Approximate values: calculated results with some random noise added.

Note on SiGe(110) covered by TaC (remark: this method failed its lab check): electron Schottky barrier with approximate r²SCAN with HSE06 band edges is 0.5 eV.
For Ga on Al's site next to Mg on Al's site in α-Al2O3 (R-3c) (remark: some electrons of Ga_Al–Mg_Al(-3) may be the host's own), the metastable (2-/3-) CTL above the VBM expected from approximate r²SCAN is about 7.08 eV.
The approximate HSE functional places the (0/2-) CTL below the CBM for La on Hf's site next to La on Hf's site in monoclinic HfO2 (P21/c) (remark: the host may rearrange around La_Hf–La_Hf(0)) at about 4.66 eV.
For reference, the approximate HSE (3+/2+) CTL above the VBM for a complex of hafnium incorporated on the silicon sublattice and nitrogen incorporated on the oxygen sublattice in alpha-quartz silica (remark: Hf_Si–N_O(+3) may not be converged) is about 0.35 eV.
The approximate r²SCAN+rVV10 with HSE06 band edges CBO (MoSi2N4 relative to PbFI) for MoSi2N4 on PbFI is about 0.9 eV.
The approximate HSE data give the metastable (3+/2+) CTL below the CBM for a complex of tin incorporated on the indium sublattice and an oxygen monovacancy in bixbyite indium oxide (No. 206) as about 0.48 eV.
Using approximate r²SCAN, we find that the energy of the highest saddle point for an impurity jump for diffusion of zinc-site calcium via zinc vacancies in ZnO (zinc oxide) (No. 186, wurtzite, 2- charge state) is 0.27 eV.
Approximate HSE predicts the E_b (> 0 is attractive) for (B(Ga)-Mn(Ga))^0 formed from B(Ga)^0 + Mn(Ga)^0 for a complex of boron incorporated on the gallium sublattice and manganese incorporated on the gallium sublattice in wurtzite gallium nitride (No. 186) to be about 0.32 eV.
For Te in place of N at the interface of Al0.25Ga0.75N on GaN(0001) (2.85×10¹⁴ per cm²), the approximate HSE dopant energy in bulk Al0.25Ga0.75N relative to bulk GaN is 0.19 eV.
The predicted VBO (InAs relative to In0.0625Al0.9375As0.0625Sb0.9375) for InAs/In0.0625Al0.9375As0.0625Sb0.9375 on InAs(001), using approximate HSE06 + SOC, is -0.16 eV.
Method: approximate HSE; property: energy of the highest saddle point for an impurity jump; structure: diffusion of indium-site hafnium via indium vacancies in In2O3 (indium oxide) (No. 206, bixbyite, 2- charge state); value: 3.5 eV.
